The following values are all machine-learning estimates of the named functional's results, rather than calculations or measurements. Some random noise has been added.

The bulk-to-interface transfer energy (dopant energy at the best interface site minus that in the semiconductor) for Ti at an interstitial site at the interface between Ti (hcp) and Si(110) (remark: an idealized interface), according to surrogate r2SCAN, is -2.8 eV.
The bulk-to-interface segregation energy that surrogate r2SCAN assigns to the Pd/Si(110) interface with substitutional Mg (remark: an idealized interface) is -3.5 eV.
The surrogate r2SCAN number for the best-site segregation energy of a substitutional Ge atom in the interfacial region of Mo/Si(001) (remark: an idealized interface) is -0.2 eV.
Here the segregation energy for an interstitial B atom at the junction of Pd2Ge (Fe2P type) and Si(111) (remark: an idealized interface) is given by surrogate r2SCAN as about -2.13 eV.
The surrogate r2SCAN number for the best-site segregation energy of an extra F atom between lattice sites at the boundary between Si(111) and a film of Al (fcc) (remark: an idealized interface) is about -1.73 eV.
This section concerns interstitial Pd at the interface that Si(110) forms with TiCu2Al (remark: an idealized interface), whose solute segregation energy (energy with the dopant at its preferred interface site less that with it in the semiconductor) in surrogate r2SCAN is -2.0 eV.
For interstitial Zn where LaS (relaxed from COD 1539531) meets Ge(001) (remark: an idealized interface), the bulk-to-interface segregation energy expected from surrogate r2SCAN is -1.9 eV.
In the case of a substitutional C atom at the Pt2Si/SiGe(110) interface (remark: an idealized interface), the interface segregation energy from surrogate r2SCAN is 0.7 eV.
This section concerns a single W interstitial at the junction of CoSi2 and Ge(111) (remark: an idealized interface), whose dopant segregation energy (positive if the dopant prefers the semiconductor interior to every interface site) in surrogate r2SCAN is -4.05 eV.
For an interstitial Cl atom at the interface between V3Si (A15) and Ge(001) (remark: an idealized interface), the segregation energy per dopant atom expected from surrogate r2SCAN is -3.56 eV.
For S occupying one Si site at the buried interface of Pb-covered Si(110) (remark: an idealized interface), the interface segregation energy (lowest-energy interface site minus semiconductor bulk site) at the surrogate r2SCAN level of theory is -2.6 eV.
